Machine-learning estimates for known or invented materials (not simulated directly)

Compound & Symmetry & Theory & Remark & Result \\
\hline
Sr₆CaNb₂O₁₂ & P6̄ & ML-DFT-HSE06 & - & predicted band gap E_g 4.56 eV \\
CaSnO₃ & R3̄ & ML-r2SCAN+rVV10 & - & heat of formation -2.56 eV/atom \\
CsCuCO₃ & Cmce & ML-DFT-HSE06 & - & predicted band gap E_g 3.93 eV \\
BiTiF₇ & P2₁ & ML-DFT-r2SCAN & without LO-TO splitting & highest Γ-point phonon frequency 662 cm⁻¹ \\
amorphous Ga57Al29Ti14 oxide & - & ML-r2SCAN with HSE06's shift & a learned potential made the glass; this method failed a lab check & predicted Tauc gap 4.29 eV \\
As₂Te₃(201) with a NaCl(110) overlayer & - & ML-r2SCAN+rVV10 & this method failed a lab check & ideal work of separation (W_sep) 0.22 J m⁻² \\
glassy indium-silicon-selenium (44 at.% In, 14 at.% Si and 42 at.% Se) & - & ML-r2SCAN with HSE06's shift & a learned potential made the glass; this method failed a lab check & predicted Tauc gap 0.67 eV \\
Y5Sn3 on InAlAs2(001) & - & ML-r2SCAN with HSE06 band edges & this method failed a lab check & Schottky barrier Φ_n 0.26 eV \\
glassy phosphorus-selenium (4 at.% P and 96 at.% Se) & - & ML-r2SCAN+rVV10 & a learned potential made the glass & energy of formation 0.09 eV/atom \\
Sr0.5Pb0.5Zr0.5Sn0.5O3/SrHf0.5Ti0.5O3 on BaTiO3(001) & - & an ML model of a dielectric-dependent hybrid+SOC & this method failed a lab check & valence-band edge of Sr₀.₅Pb₀.₅Zr₀.₅Sn₀.₅O₃ above that of SrHf₀.₅Ti₀.₅O₃ 0.86 eV \\
SrPd₁₁Ge & C2/m & ML-DFT-r2SCAN & - & plasma energy 3.15 eV \\
Pr₂Re₃Si₅ & P4/mnc & ML-DFT-r2SCAN & - & plasma energy 1.83 eV \\